formula & space group & system & functional & remark & result \\
\hline
GdAg9Ga17 & P2/m & - & ML-r2SCAN meta-GGA & - & formation energy -0.03 eV atom⁻¹ \\
Sn-doped W at 600 K & - & - & ML-r2SCAN meta-GGA & - & grain boundary segregation free energy -1.55 eV \\
LaAl$_{3}$Te$_{6}$ & P2 & - & ML-r²SCAN+rVV10 & - & formation energy -0.83 eV atom⁻¹ \\
CuSnGeO$_{5}$ & P6$_{3}$ & - & ML-r²SCAN0 & without LO-TO splitting & highest-frequency Γ mode without LO–TO splitting 876 cm-1 \\
Ca$_{5}$Ti$_{2}$SiAs$_{2}$Pd$_{4}$ & Amm2 & - & ML-r2SCAN meta-GGA & - & bulk modulus K 72 GPa \\
Gd$_{2}$Fe$_{4}$O$_{9}$ & Pbam & paired Gd-on-Fe and Fe-on-Gd antisites, charge: 0 & ML-r²SCAN+U & - & total energy change on exchanging the positions of two nearby atoms 2.15 eV \\
Ca$_{2}$MgZnBi$_{4}$ & I$\bar{4}$m2 & paired Mg-on-Zn and Zn-on-Mg antisites, charge: 0 & ML-r²SCAN+rVV10 & - & total energy change on exchanging the positions of two nearby atoms 0.11 eV \\
BaCa$_{2}$Mg$_{8}$InAu$_{6}$(10$\bar{1}$0) & P$\bar{3}$m1 & - & ML-r2SCAN meta-GGA & - & surface energy σ 0.80 J m-2 \\
P$\bar{3}$m1 Mg$_{3}$Nb$_{6}$O$_{11}$(10$\bar{1}$0) with a P6$_{3}$/mmc trititanium aluminide (0001) overlayer & - & - & ML-r²SCAN+rVV10 with HSE06 band edges & this method failed a lab check & electron Schottky barrier 0.45 eV \\
LaAl0.25Y0.75O3/CaZr0.75Ti0.25O3 on SrTiO3(001) & - & - & an ML model of a dielectric-dependent hybrid+SOC & this method failed a lab check & ΔE$_{v}$ (LaAl$_{0.25}$Y$_{0.75}$O$_{3}$ relative to CaZr$_{0.75}$Ti$_{0.25}$O$_{3}$) 0.38 eV \\
TiCrAlC & Pca2$_{1}$ & - & ML-r2SCAN meta-GGA & - & bulk modulus K 147 GPa \\
iridium(111)/cobalt monosilicide (001) & - & - & ML-r²SCAN+rVV10 & this method failed a lab check & work of interfacial separation per unit area 4.32 J m-2 \\